## triclinic Lu-Os-Pd compound LuOsPd (P1, triclinic), (101̄) face
ML-DFT-r2SCAN results
work function: 3.62 eV

## amorphous Sb9Te91
ML-r2SCAN+D3 results
remark: a learned potential made the glass
formation energy: 0.09 eV/atom

## AgNH₃Br (2L)
ML-r2SCAN+rVV10 results
remark: this method failed a lab check
work of separation: 0.325 J/m²

## MgPtTeO6 (Cc)
ML-DFT-r2SCAN results
bulk modulus: 143 GPa

## Rh(111) on an YPO₄(100) (zircon structure) substrate
ML-r2SCAN+rVV10 with HSE06 band edges results
electron barrier: 4.04 eV

## Sb₄₅Ge₂₀S₂₈Te₇ glass
ML-r2SCAN+rVV10 results
remark: a learned potential made the glass
formation energy: -0.02 eV/atom

## ω-Hf, aluminum dissolved at low concentration
ML-DFT-r2SCAN results
heat of solution from its element: -0.53 eV

## Re(0001)/1L h-BN
ML-r2SCAN+rVV10 results
unrelaxed work of separation: 0.89 J/m²